Estimated by a model fitted to DFT

Q: What does estimated r2SCAN+rVV10 give for Pm-3m YbIn(111) on R-3m RbTmS2(10-14) (remark: this method failed a lab check: work of separation)?
A: The work of separation is 1.11 J/m2.

Q: What does estimated r2SCAN+rVV10 give for hexagonal NbAu2(10-10) on cubic Li3Sb(111) (remark: this method failed a lab check: work of separation)?
A: The work of separation is 1.87 J/m2.

Task: estimate the estimated r2SCAN+rVV10 result for P63mc CdS(11-20) on R-3m RbTmS2(0001).
Answer: work of separation 0.28 J/m2

Task: estimate the estimated r2SCAN+rVV10 result for pyrite-type PdAs2(110) on rhombohedral Ni3Se2(01-12).
Answer: work of separation 1.43 J/m2

Task: estimate the estimated r2SCAN+rVV10 result for cubic NaCl(110) on tetragonal AlInP2(112) [zincblende (110)].
Answer: work of separation 0.84 J/m2

Task: estimate the estimated r2SCAN+rVV10 result for a film of Co(0001) on rock salt-structured TaN(001) (remark: this method has passed no lab check, and failed one on pairs that react).
Answer: work of separation 3.92 J/m2

Q: What does estimated r2SCAN+rVV10 give for P6/mmm YCo5(10-10) on P63/mmc C(0001)?
A: The work of separation is 1.04 J/m2.

Task: estimate the estimated r2SCAN+rVV10 result for orthorhombic LaRh(010) on AlB2-type YSi2(10-10).
Answer: work of separation 2.54 J/m2